formula & method & remark & hole barrier from the first layer into the second [eV] \\
\hline
Ge/MgSSe (Se fraction 0.3125) interface on Al0.5Ga0.5P(110) & ML-HSE06 + spin-orbit coupling & this method failed a lab check & 2.54 \\